tetragonal As4 Mn5 Ru3 in P-42m was studied in ML-r²SCAN, where its saturation magnetization equals 0.01 T.
Within ML-r²SCAN, ZrCuGeAs in P4/nmm is found to have a saturation magnetization of 0.02 T.
Within ML-r2SCAN+U+rVV10, tetragonal Co1 Li2 O4 Sr1 in I-42m is found to have a saturation magnetization of 0.00 T.
Within ML-r²SCAN, MnRu3Sn6 in P-6 is found to have a saturation magnetization of 0.00 T.